Rough figures, taken from calculations and perturbed at random.

The segregation energy from the bulk for the tin dopant replacing silicon at site 2 of plane 1, next to 1 Ti, 2 Ge and 2 Si atoms, at the interface between Si0.5Ge0.5 and amorphous Ti0.33(Si,Ge)0.67 (sample 2), according to approximate r²SCAN (Ansatz, unrelaxed, k points: 2, spin orbit: False), is about -0.22 eV.
For the indium-zirconium pair (In_Hf–Zr_Hf) in baddeleyite-type hafnia, we find the approximate HSE06 transition level above valence band (0/-1) to be 0.29 eV.
Approximate HSE06 predicts the transition level above valence band (+1/0) for F on O's site next to Sr on La's site in hexagonal La2O3 (P-3m1) to be about 0.5 eV.
As for a Zn0.125Cd0.875S/Hg0.625Mg0.375S heterostructure, pseudomorphic on InP(110), the electron barrier from the first layer into the second with approximate HSE06 + SOC comes out at -0.4 eV.
The approximate r2SCAN prediction for the binding energy (positive if they attract) (P_Si(+1) + v_Si(-1) → P_Si–v_Si(0)) of the phosphorus-vacancy pair (P_Si–V_Si) in alpha-quartz silicon dioxide is about 2.97 eV.
Density functional theory with approximate HSE06 puts the binding energy (positive if they attract) (v_O(+2) + v_Ti(-4) → v_O–v_Ti(-2)) for the vacancy-vacancy pair (V_O–V_Ti) in anatase (titania) at about 1.5 eV.
This section concerns In on Sn's site next to In on Sn's site in alpha-SnO (P4/nmm), whose binding energy (positive if they attract) (between neutral defects) in approximate HSE06 is about 0.82 eV.
The value we adopt for the approximate r²SCAN+rVV10 with HSE06 band edges electron barrier from the lower sheet into the upper of PtSeS on WS2 is about -0.70 eV.
Here the transition level below conduction band (-3/-4) for the aluminum-tantalum pair (Al_Hf–Ta_Hf) in ferroelectric orthorhombic hafnia (remark: some electrons of Al_Hf–Ta_Hf(-3) may be the host's own; some electrons of Al_Hf–Ta_Hf(-4) may be the host's own; Al_Hf–Ta_Hf(-4) may not be converged) is given by approximate HSE06 as about 0.92 eV.
Going by approximate HSE06, the binding energy (positive if they attract) (between neutral defects) for F on O's site next to Ti on Ga's site in β-Ga2O3 (C2/m) should be about -0.34 eV.
Our approximate r2SCAN estimate of the migration barrier (in all three dimensions) for Mg migration by the interstitial mechanism in ZnSe (F-43m, zinc-blende, charge +2) is 0.61 eV.
The lowest energy found relative to the nearest pair (charge -1, 4.3 Å apart) that approximate r2SCAN assigns to the vacancy-vacancy pair (V_In–V_O) in cubic indium(III) oxide is 1.5 eV.
The segregation energy (from the interior of GaAs) that approximate HSE06 assigns to Al0.5Ga0.5As on (001) GaAs with Bi substitution for As at the interface (sheet concentration of 1.56×10¹⁴ atoms/cm²) is -0.04 eV.
The predicted binding energy (positive if they attract) (As_N(0) + S_N(+1) → As_N–S_N(+1)) for the arsenic-sulfur pair (As_N–S_N) in wurtzite gallium(III) nitride (P63mc), using approximate HSE06, is about 0.17 eV.
Q: What is the approximate r2SCAN segregation energy (from the interior of Ge) for S substituting for Ge at the interface between GaAs and the Ge(110) substrate (sheet concentration of 1.46×10¹⁴ atoms/cm²) (remark: another sort of site lies lower)? A: -0.5 eV.
For Al0.25Ga0.75N on (0001) GaN with O substitution for N at the interface (sheet concentration of 2.85×10¹⁴ atoms/cm²), approximate r2SCAN gives the energy relative to the main interface site (in place of N, in the sixth atomic layer of GaN) as about 0.1 eV.
Approximate HSE06 predicts the metastable transition level below conduction band (+1/0) for hydrogen at an interstitial site in cubic scandia (Ia-3) to be 0.40 eV.
